Values estimated by a neural network for real and hypothetical materials (not simulated directly)

crystal, theory, remark, electron Schottky barrier [eV]
HfW₂/α-Ga₂O₃ (0001) interface, ML-r²SCAN with HSE06 band edges, this method failed a lab check, 0.15
"SnP₃/Si (001) interface, with segregated B", ML-r²SCAN with HSE06 band edges, this method failed a lab check, 0.40
Ag₃In/GaP (001) interface, ML-r²SCAN with HSE06 band edges, this method failed a lab check, 1.42
Ca₅Ag₃/InGaP₂ (001) interface, ML-r²SCAN with HSE06 band edges, this method failed a lab check, 0.44
Li/GaN (0001) interface, ML-r²SCAN with HSE06 band edges, this method failed a lab check, 0.40
Sc₂Pt/CdTe (110) interface, ML-r²SCAN with HSE06 band edges, this method failed a lab check, -0.12
ScGa2 on InP(001), ML-r²SCAN with HSE06 band edges, this method failed a lab check, 0.19
Pt₂Sn₃/β-Ga₂O₃ (100) interface, ML-r²SCAN with HSE06 band edges, this method failed a lab check, 0.63
TaPd₂/CdS (0001) interface, ML-r²SCAN with HSE06 band edges, this method failed a lab check, -0.02
VRh/BeTe (001) interface, ML-r²SCAN with HSE06 band edges, this method failed a lab check, 2.09
VSi₂/AlN (0001) interface, ML-r²SCAN with HSE06 band edges, this method failed a lab check, 2.75
Pt₃Si/ZnSe (001) interface, ML-r²SCAN with HSE06 band edges, this method failed a lab check, 1.25